Properties predicted by machine learning for known or invented materials (not calculations)

At the ML-r²SCAN level, NaBi(SCN)4 (P21212) shows a static dielectric constant κ of 13.6.
At the ML-r²SCAN level, the (10-10) surface of TiTaSiN (P63mc) shows a work function of 3.68 eV.
At the ML-r²SCAN+U level, V5O8 (Pbca) shows an E_f of -2.52 eV/atom.
According to ML-RPBE, the (100) surface of Mg2TiO4 (Fd-3m) has an adsorption energy of atomic oxygen at the GGA-RPBE level of 2.72 eV.